# Machine-learning estimates for real and hypothetical materials (not first-principles results)

monoclinic Tl2Cu2MgI3Br3 (space group P2_1/m, #11) by ML-r²SCAN+rVV10 => shear modulus G 9.0 GPa
Li6CdBi5 (space group P2/m), (001) surface by ML-r2SCAN meta-GGA => surface energy γ 0.35 J m-2
Tl3O3N (space group R3m), temperature: 300 by ML-r2SCAN meta-GGA => isotopically pure average lattice thermal conductivity at room temperature (r2SCAN, BTE) 0.87 W/m·K
Ba3ZrIr2O9 (space group C2/c), neutral Ba vacancy, Ba-rich by ML-r2SCAN meta-GGA => defect formation enthalpy ΔHf 6.46 eV
tetragonal SrSeO4 (space group I4_1/a, #88), Sr_{i} migration, ion charge: 2, path: the easiest by ML-r²SCAN on a learned potential's paths => activation energy for migration 0.68 eV
Pnma Ir2Si(001)/F-43m ZnS(100) junction by ML-r²SCAN+rVV10 (remark: this method failed a lab check) => ideal work of separation 1.80 J m-2
orthorhombic BaZn2Si2O7 (space group Cmcm, #63), substitutional S on the O site (S_{O}) by ML-DD-RSH-CAM (remark: further charges may be stable) => (0/−) acceptor level above the valence band 7.13 eV
TiAl on AlN(000-1) by ML-r2SCAN meta-GGA => interface energy E_int 1.69 J m-2
monoclinic YCu2P2Se7 (space group C2/m, #12) by ML-r2SCAN meta-GGA => bulk modulus B0 23.7 GPa
P4/nmm BiOCl(001) contacted by Fd-3m YPt2(110) by ML-r²SCAN+rVV10 with HSE06 band edges (remark: this method failed a lab check) => electron Schottky barrier -0.26 eV
monoclinic Na2In3Ge (space group Cm, #8), (11-1)-oriented surface by ML-r2SCAN meta-GGA => surface energy γ 0.42 J m-2
hexagonal IrSn (space group P6_3/mmc, #194), (10-11)-oriented surface by an ML model of the study of adsorption in HSE06+D4 (starting from r²SCAN's structures) => CO adsorption energy (HSE06+D4) -2.24 eV
orthorhombic Sc2SnO5 (space group Pbam, #55) by ML-r2SCAN meta-GGA => electron effective mass 0.53 m0
rhombohedral Ba4HfS6 (space group R-3c, #167), Ba antisite on the Hf site (Ba_{Hf}) by ML-DD-RSH-CAM (remark: further charges may be stable) => (0/−) acceptor level above the valence band 0.92 eV
R3m NiS(11-20)/I4/mcm Hf2Si(211) junction by ML-r²SCAN+rVV10 (remark: this method failed a lab check) => ideal work of separation 3.38 J m-2
hexagonal Nb2ZrAu2N2 (space group P6_3/mmc, #194) by ML-r2SCAN meta-GGA => bulk modulus B0 206 GPa